Estimates, from a fitted model

# ML-estimated thermal conductivity κ [W/(m K)]; ML-estimated highest Γ-point phonon frequency [THz]; ML-estimated compression modulus [GPa]; ML-estimated formation enthalpy [eV/at.]; ML-estimated polycrystalline shear modulus [GPa]
Sb1.77Bi0.23Te3 is 1.17 4.82 37.7 -0.13 19.0
In0.9Bi0.1 is 22.1 3.34 40.1 -0.06 7.9
As2 F2 O6 Pt1 is 3.95 28.5 35.3 -1.33 23.4
Cu0.8Ag0.2Te2I is 0.97 5.39 25.7 -0.17 12.0
ZnSnP1.6As0.4 is 3.64 10.5 69 -0.29 38.1
Gd2.73Pb0.27Ba5O12 is 2.07 17.9 90 -2.98 40.5
Te0.99Zr0.01F4 is 1.05 20.0 16.9 -2.12 10.3
Sr0.25Mg0.75SiN2Yb0.02O0.03 (Pna21, no. 33) is 7.1 31.1 161 -1.42 95
Cu3 F12 Rb2 Si1 is 1.43 22.0 36.1 -2.63 20.9
Al1 Rb1 Si1 is 5.3 12.9 31.6 -0.19 21.9
Cu4 Sb2 Ti1 is 9.9 8.00 93 -0.20 42.8
F4 Rb1 Tl1 is 1.36 13.0 39.0 -2.30 13.6
Sr0.25Ca0.75SiN2Yb0.02O0.03 is 5.4 31.7 140 -1.50 77
Ba1 Mg1 O6 Si2 (C2/c, no. 15) is 2.85 33.4 83 -3.32 50.1
Ge1 Mn1 Ni2 P4 is 7.5 13.0 125 -0.37 62
Bi2 Cl3 I6 Rb3 is 0.236 6.48 13.6 -1.15 6.9
Cs2 I2 Mo1 O14 P2 is 1.08 35.5 28.8 -1.72 17.0
TmNdPd is 8.0 4.74 66 -0.67 17.9
In1 O2 Tl1 is 2.93 15.2 86 -1.37 33.7
Sc1.2Yb0.8Si2O7 is 5.1 32.5 159 -3.52 71
Ba6CaTiGe2O13 is 1.26 24.5 83 -2.98 41.6
PbTe2F10 is 0.58 17.6 25.7 -2.17 13.3
O6 Pd1 Ta2 is 7.0 26.3 211 -2.54 81
F11 Mg4 Rb3 is 3.22 14.8 63 -3.63 38.0